Surrogate-model predictions

Formula & Space group & Case & Functional & Result \\
\hline
bulk 2H-MoS2 & - & Si_Mo-C_i complex & surrogate HSE06 & fixed-charge binding energy for Si_Mo(-2) + C_i(+1) → Si_Mo–C_i(-1) 2.37 eV \\
α-Al2O3 & - & nearest-neighbour pair of Be at a site normally held by Al and Sr occupying one Al site & surrogate HSE06 & binding energy (positive if they attract) (Be_Al(0) + Sr_Al(-1) → Be_Al–Sr_Al(-1)) 0.98 eV \\
rutile TiO2 & - & complex of a Ge atom occupying a Ti site and a Mg atom occupying a Ti site & estimated HSE06 & reaction energy gain for Ge_Ti(0) + Mg_Ti(-2) → Ge_Ti–Mg_Ti(-2) -0.03 eV \\
diamond-cubic Ge & Fd-3m & complex of a Cu atom occupying a Ge site and a S_Ge substitution & ML-predicted HSE06 & charge-neutral pair binding energy 1.99 eV \\
HfZrO4 & Pc & La on Hf's site next to Si on O's site, an ordered alloy & ML-predicted HSE06 & binding energy of the -2 complex 0.13 eV \\
bixbyite In2O3 & - & Cd_In substitution next to Ti replacing an In atom & ML-HSE06 & binding energy of the complex formed via Cd_In(+1) + Ti_In(+1) → Cd_In–Ti_In(+2) -0.05 eV \\
polar orthorhombic HfO2 & Pca21 & interstitial N beside substitutional Ca on the Hf sublattice & estimated HSE06 & binding energy evaluated at the conduction band's bottom -0.1 eV \\
crystalline InGaZnO4, with Ga and Zn ordered in rows & - & Mg on In's site next to interstitial Na & ML-predicted HSE06 & binding energy of the 0 complex 0.56 eV \\
c-Si & - & arsenic in place of one silicon atom next to an extra, interstitial chromium atom & ML-HSE06 & binding energy of the pair in charge state 0 0.16 eV \\
zircon, ZrSiO4 & - & Ta substituting for Si and the O_i defect on neighbouring sites & ML-predicted HSE06 & binding energy evaluated at mid-gap 1.8 eV \\
cubic BAs & - & As on B's site next to Y on B's site & ML-estimated HSE06 & binding energy (attraction positive) for As_B(+2) + Y_B(0) → As_B–Y_B(+2) 0.06 eV \\
3C-SiC & F-43m & single Ni interstitial and interstitial Ni side by side & ML-estimated HSE06 & defect-pair binding energy for Ni_i(0) + Ni_i(0) → Ni_i–Ni_i(0) 0.44 eV \\
2H-WSe2 & P63/mmc & Cu on W's site next to Ta on W's site & ML-HSE06 & pair binding energy (Cu_W(-2) + Ta_W(-1) → Cu_W–Ta_W(-3)) -0.67 eV \\
rutile SnO2 & P42/mnm & interstitial K with substitutional Se on the O site as its nearest neighbour & ML-predicted HSE06 & neutral binding energy 0.16 eV \\
beta-Si3N4 & - & vacancy of N next to a vacancy of Si & estimated HSE06 & binding energy (positive if they attract) (v_N(+1) + v_Si(0) + h⁺ → v_N–v_Si(+2)) 3.88 eV \\
alpha-quartz SiO2 & - & complex of an As_Si substitution and a sodium atom at an interstitial site & ML-predicted HSE06 & reaction energy gain for As_Si(-1) + Na_i(+1) → As_Si–Na_i(0) 1.65 eV \\
In0.5Ga0.5As, with In and Ga in alternate (001) planes (the real alloy is mostly random) & - & nearest-neighbor pair of W on the Ga site and Sn in place of one Ga atom & ML-HSE06 & complex binding energy, Sn_Ga(+1) + W_Ga(+1) → Sn_Ga–W_Ga(+2) -0.24 eV \\
α-quartz GeO2 & P3121 & interstitial Cu next to interstitial vanadium (V, which isn't a vacancy) & estimated HSE06 & association energy (EF at the CBM, positive if bound) 0.86 eV \\
zinc-blende GaSb & - & nearest-neighbour configuration of Zr occupying one Ga site and Fe substituting for Ga & estimated HSE06 & binding energy of the neutral pair 1.06 eV \\
diamond & - & Be replacing a C atom next to a Li atom at an interstitial site & ML-predicted HSE06 & binding energy with the Fermi level at mid-gap 3.87 eV \\
zinc-blende SiGe & - & nearest-neighbour pair of C substituting for Si and the Ga_Si substitutional defect, an ordered alloy & ML-predicted HSE06 & complex binding energy for total charge -1 0.09 eV \\
wurtzite GaN & - & interstitial beryllium paired with a Co_i interstitial & surrogate HSE06 & pair binding energy at total charge +4 -1.44 eV \\
β-Ga2O3 & C2/m & Si substituting for Ga beside Si substituting for Ga & surrogate HSE06 & defect-pair binding energy for Si_Ga(+1) + Si_Ga(+1) → Si_Ga–Si_Ga(+2) -0.3 eV \\
zinc-blende GaAs & - & substitutional hafnium on the gallium sublattice next to substitutional lutetium on the gallium sublattice & surrogate HSE06 & charge-neutral pair binding energy 0.03 eV \\